Learned estimates of DFT results (not calculations):

formula; space group; case; method; remark; result
TiRb2F8; C2/m, #12; -; ML-DFT (r2SCAN); -; bulk elastic modulus 19.0 GPa
MoKRb2F6; Fm-3m, #225; -; ML-r2SCAN+U; -; hole mass 17.2 m_0
rhombohedral Ti8C5(0001) on cubic TiRu(111); -; -; ML-r2SCAN+rVV10; this method failed a lab check; work per unit area to separate the interface into two free surfaces 5.16 J/m²
Ti3C2Cl2–1L-InSe interface; -; -; ML-r2SCAN+rVV10 with HSE06 band edges; this method failed a lab check; Schottky barrier Φn 0.56 eV
PaLaSr2As4; P2/m, #10; (10-2) surface plane, from the bulk band edges; ML-hybrid DFT (HSE06); -; IP 3.94 eV
a-HfO2 with a crystalline PtTa metal gate; -; -; ML-DFT (r2SCAN); "a learned potential made the glass; this method failed a lab check"; effective workfunction Φ_eff 4.20 eV
amorphous Si–Sc–O–N (25.4 at.% Si, 14.3 at.% Sc, 36.2 at.% O and 24.1 at.% N); -; -; ML-DFT (r2SCAN); a learned potential made the glass; estimated E_gap (incl. tail states) 3.08 eV
In0.8125Al0.1875As0.875Sb0.125/AlSb interface, pseudomorphic on GaSb(110); -; -; ML-HSE06 + SOC; this method failed a lab check; ΔEc (AlSb relative to In0.8125Al0.1875As0.875Sb0.125) 1.21 eV
Ag8Ni; I4/mmm; -; ML-DFT (r2SCAN); -; estimated energy band gap 0.00 eV
magnesium carbonate; R-3c, #167; (10-14) surface plane, from the bulk band edges; ML-hybrid DFT (HSE06); -; IP 8.53 eV
ordered MgTe0.75S0.25; Pmn21, #31; P(S) center; ML-r2SCAN+rVV10 with HSE06 band edges; further charges may be stable; transition level ε(+1/0) measured from the VBM 0.54 eV
Pd in Ti at 550 K; -; -; ML-DFT (r2SCAN); -; segregation free energy at grain boundaries (ΔF_seg) -0.33 eV
amorphous Y–Al–Si–O (16.7 at.% Y, 11 at.% Al, 10.2 at.% Si and 62 at.% O); -; -; ML-DFT (r2SCAN); a learned potential made the glass; energy of formation -3.39 eV atom⁻¹
monoclinic TaSe3(10-1)/tetragonal HgCdTe2(001) [zincblende (100)]; -; -; ML-r2SCAN+rVV10 with HSE06 band edges; this method failed a lab check; Schottky barrier Φn 0.32 eV
silver ferrite; R-3m, #166; Ag(Fe) center; ML-r2SCAN with HSE06 band edges; further charges may be stable; transition level ε(0/-1) measured from the VBM 1.32 eV
ordered Mg0.125Zn0.875S; P3m1, #156; -; ML-DFT (r2SCAN); -; hole mass 1.21 m_0
GaAu5Ba2; Imm2, #44; -; ML-DFT (r2SCAN); -; bulk elastic modulus 60 GPa
InAs0.75P0.25/In0.3125Al0.6875As0.625Sb0.375 interface, pseudomorphic on InP(001); -; -; ML-HSE06 + SOC; this method failed a lab check; ΔEv (InAs0.75P0.25 relative to In0.3125Al0.6875As0.625Sb0.375) -0.13 eV
amorphous ZnGeSbSe (atomic ratio Zn:Ge:Sb:Se = 27:23:30:20); -; -; ML-r2SCAN+rVV10; a learned potential made the glass; mass density (ρ) 5.49 g/cm3
a-SiO2 with a Mo3Lu metal gate; -; -; ML-DFT (r2SCAN); a learned potential made the glass; ideal work of separation with unrelaxed surfaces 2.36 J/m²
monolayer ZrS3 on Pd(110); -; -; ML-r2SCAN+rVV10; -; work of separation without relaxation 2.25 J/m²
Sn7Cu2Sb8Se7; Cc, #9; -; ML-r2SCAN+rVV10; -; plasma frequency 0.84 eV
GaSb/GaAs0.8125P0.1875 interface, pseudomorphic on In0.0625Al0.9375P(001); -; -; ML-HSE06 + SOC; this method failed a lab check; ΔEv (GaSb relative to GaAs0.8125P0.1875) 1.31 eV
ZrBaTl2Te4; I-42m, #121; -; ML-HSEsol; -; static dielectric constant κ 18.8
amorphous P30Sn62Si8; -; -; ML-r2SCAN with HSE06's shift; "a learned potential made the glass; this method failed a lab check"; estimated Tauc-plot optical bandgap 0.36 eV
a-SiO2 with a Pt3Au metal gate; -; -; ML-DFT (r2SCAN); a learned potential made the glass; ideal work of separation with unrelaxed surfaces 0.27 J/m²
ordered SrAu2Ga0.5Al1.5; Amm2, #38; -; ML-DFT (r2SCAN); -; plasma frequency 4.56 eV
Sn4Ni3SrO12; P-1, #2; -; ML-r2SCAN and HSE06; -; static dielectric constant κ 13.1
amorphous K45Sb14Se41; -; -; ML-r2SCAN+rVV10; a learned potential made the glass; mass density (ρ) 4.17 g/cm3
LiMnH2P2O8; P21212, #18; -; ML-r2SCAN+U; -; me* 3.7 m_0
amorphous In–Si–O (32.1 at.% In, 6.6 at.% Si and 61.3 at.% O); -; -; ML-DFT (r2SCAN); a learned potential made the glass; static dielectric constant ε0 14.1
Cs8Sb2Se; Immm, #71; (010) surface plane; ML-r2SCAN+rVV10; -; specific surface energy 0.24 J/m²